Crystal & Symmetry & Method & Largest gap in the phonon spectrum [cm⁻¹] \\
\hline
RbHICl & Ima2 & ML-r2SCAN+rVV10 & 728 \\
AgCu$_{2}$Mn$_{6}$Sn$_{2}$Ti & Fm-3m, #225 & ML-r²SCAN & 6 \\